ML-r2SCAN with spin–orbit coupling predicts that PbGaIO6 in P312 has a spin-splitting strength α in the conduction band of 0.2626 eV Å.
ML-r2SCAN+rVV10 and r2SCAN predicts that In7Ir9S24 in C2/m has a polaron binding energy E_pol (electron) of 12 meV.